Surrogate-model predictions

| compound | symmetry | case | theory | result |
|---|---|---|---|---|
| hexagonal GaN | - | nearest-neighbor pair of Lu on the Ga site and substitutional Li on the Ga sublattice | ML-HSE06 | energy released by the reaction Li_Ga(-1) + Lu_Ga(0) → Li_Ga–Lu_Ga(-1) 0.23 eV |
| β-Ga2O3 | C2/m | Nb atom occupying a Ga site paired with a Zn_Ga substitution | estimated HSE06 | binding energy (positive if they attract) (Nb_Ga(+2) + Zn_Ga(-1) → Nb_Ga–Zn_Ga(+1)) 1.07 eV |
| alpha-Al2O3 | R-3c | Li on Al's site next to a vacancy of O | surrogate HSE06 | association energy for Li_Al(0) + v_O(+2) → Li_Al–v_O(+2) 1.29 eV |
| monoclinic ZrO2 | - | W_Zr substitutional defect as a nearest neighbour of one Mg atom in place of a host Zr atom | ML-predicted HSE06 | binding energy (positive if they attract) (Fermi level at the conduction band's bottom) -0.25 eV |